Estimates for ideal, clean interfaces

NbTe4(111) covered by NbSe2(0001) / surrogate r2SCAN+rVV10 / work per unit area to separate the interface into two free surfaces: 0.32 J m⁻²
La2Zr2O7(110) covered by Ti(0001) / surrogate r2SCAN+rVV10 (remark: this method failed a lab check: work of separation) / work per unit area to separate the interface into two free surfaces: 1.58 J m⁻²
BaNbO3(100) covered by AuSn4(010) / surrogate r2SCAN+rVV10 / work per unit area to separate the interface into two free surfaces: 1.11 J m⁻²
Nb3Pt(110) covered by YbHg(110) / surrogate r2SCAN+rVV10 / work per unit area to separate the interface into two free surfaces: 3.04 J m⁻²
HfSi(111) (FeB type) with a La(001) overlayer / surrogate r2SCAN+rVV10 (remark: this method has passed no lab check, and failed one on pairs that react) / reversible work per unit area to separate the interface into two free surfaces: 2.35 J m⁻²
I4/m Ti5Te4(110) on Pm-3m HoMg(100) / surrogate r2SCAN+rVV10 / work per unit area to separate the interface into two free surfaces: 1.72 J m⁻²
NbP(001) covered by Nb3S4(10-10) / surrogate r2SCAN+rVV10 / work per unit area to separate the interface into two free surfaces: 2.92 J m⁻²
GdGaO3(100) covered by NiGe(101) / surrogate r2SCAN+rVV10 (remark: this method failed a lab check: work of separation) / work per unit area to separate the interface into two free surfaces: 1.52 J m⁻²
cubic La(111) covered by Ti2InN(0001) / surrogate r2SCAN+rVV10 / work per unit area to separate the interface into two free surfaces: 2.76 J m⁻²
ZnSiAs2(110) covered by YbSi2(10-11) / surrogate r2SCAN+rVV10 (remark: this method failed a lab check: work of separation) / work per unit area to separate the interface into two free surfaces: 1.31 J m⁻²
KPrTe2(10-14) covered by rhombohedral Al2O3(01-12) / surrogate r2SCAN+rVV10 / work per unit area to separate the interface into two free surfaces: 0.88 J m⁻²
wurtzite CuI(11-20) covered by Ru7B3(10-10) / surrogate r2SCAN+rVV10 (remark: this method failed a lab check: work of separation) / work per unit area to separate the interface into two free surfaces: 1.59 J m⁻²
Ni3P(100) covered by Ir3Ge7(100) / surrogate r2SCAN+rVV10 / work per unit area to separate the interface into two free surfaces: 2.79 J m⁻²
LaTaO4(100) covered by LaCuO3(11-20) / surrogate r2SCAN+rVV10 (remark: this method failed a lab check: work of separation) / work per unit area to separate the interface into two free surfaces: 1.47 J m⁻²
P-3m1 MgO2H2(0001) on Pnma SrCaSn(100) / surrogate r2SCAN+rVV10 / work per unit area to separate the interface into two free surfaces: 0.89 J m⁻²
WSi2(101) (molybdenum disilicide type) with an Os(0001) overlayer / surrogate r2SCAN+rVV10 (remark: this method has passed no lab check, and failed one on pairs that react) / reversible work per unit area to separate the interface into two free surfaces: 4.71 J m⁻²
Ag2SiO3(001) covered by Hf(0001) / surrogate r2SCAN+rVV10 (remark: this method failed a lab check: work of separation) / work per unit area to separate the interface into two free surfaces: 3.99 J m⁻²
V2AlC(0001) covered by hexagonal La(0001) / surrogate r2SCAN+rVV10 / work per unit area to separate the interface into two free surfaces: 3.05 J m⁻²
I4/mmm VNi3(101) on P213 PdGa(110) / surrogate r2SCAN+rVV10 / work per unit area to separate the interface into two free surfaces: 3.81 J m⁻²
Pnnm Zr2Se(100) on Cmc21 Cs2Se3(110) / surrogate r2SCAN+rVV10 (remark: this method failed a lab check: work of separation) / work per unit area to separate the interface into two free surfaces: 1.4 J m⁻²
ZrTe(10-10) covered by CuMnAs(001) / surrogate r2SCAN+rVV10 / work per unit area to separate the interface into two free surfaces: 1.5 J m⁻²
rhombohedral Ga2O3(0001) covered by YZn(110) / surrogate r2SCAN+rVV10 (remark: this method failed a lab check: work of separation) / work per unit area to separate the interface into two free surfaces: 2.69 J m⁻²
Na2O(110) covered by Au(111) / surrogate r2SCAN+rVV10 (remark: this method failed a lab check: work of separation) / work per unit area to separate the interface into two free surfaces: 1 J m⁻²
TiN(100) covered by NbIr(101) / surrogate r2SCAN+rVV10 / work per unit area to separate the interface into two free surfaces: 3.19 J m⁻²